{"compound": "Ca3MgMnO6", "space_group": "R-3c, rhombohedral", "system": "at 300 K", "method": "ML-r2SCAN+U", "thermal-conductivity-weighted median phonon group velocity [km s⁻¹]": 4.3}
{"compound": "CsIn3Sb2Te2", "space_group": "I-4m2, tetragonal", "system": "at 300 K", "method": "ML-r2SCAN+rVV10", "thermal-conductivity-weighted median phonon group velocity [km s⁻¹]": 1.4}
{"compound": "Cs8FeAu7Br24", "space_group": "P-42m", "system": "at 300 K", "method": "ML-r2SCAN meta-GGA", "thermal-conductivity-weighted median phonon group velocity [km s⁻¹]": 1.11}
{"compound": "CdSr2Te9Zn6", "space_group": "P-1, triclinic", "system": "at 300 K", "method": "ML-r2SCAN+rVV10", "thermal-conductivity-weighted median phonon group velocity [km s⁻¹]": 1.5}
{"compound": "MgO2Sr", "space_group": "P3_121, trigonal", "system": "at 300 K", "method": "ML-r2SCAN meta-GGA", "thermal-conductivity-weighted median phonon group velocity [km s⁻¹]": 3.0}
{"compound": "CaMgS3Sr", "space_group": "Pnma, orthorhombic", "system": "at 300 K", "method": "ML-r2SCAN+rVV10", "thermal-conductivity-weighted median phonon group velocity [km s⁻¹]": 2.7}
{"compound": "Cd3S3Se5Tl2", "space_group": "I-43d, cubic", "system": "at 300 K", "method": "ML-r2SCAN+rVV10", "thermal-conductivity-weighted median phonon group velocity [km s⁻¹]": 1.12}
{"compound": "HfMoO4", "space_group": "C2/m, monoclinic", "system": "at 300 K", "method": "ML-r2SCAN+U", "thermal-conductivity-weighted median phonon group velocity [km s⁻¹]": 3.5}
{"compound": "Ba29Br30Sn7", "space_group": "C2, monoclinic", "system": "at 300 K", "method": "ML-r2SCAN+rVV10", "thermal-conductivity-weighted median phonon group velocity [km s⁻¹]": 1.3}
{"compound": "YSc2N3", "space_group": "C2/m", "system": "at 300 K", "method": "ML-r2SCAN meta-GGA", "thermal-conductivity-weighted median phonon group velocity [km s⁻¹]": 4.8}
{"compound": "IrNiS6U", "space_group": "P-31c, trigonal", "system": "at 300 K", "method": "ML-r2SCAN+U", "thermal-conductivity-weighted median phonon group velocity [km s⁻¹]": 2.2}
{"compound": "F2NaRb", "space_group": "R-3m, rhombohedral", "system": "at 300 K", "method": "ML-r2SCAN meta-GGA", "thermal-conductivity-weighted median phonon group velocity [km s⁻¹]": 2.2}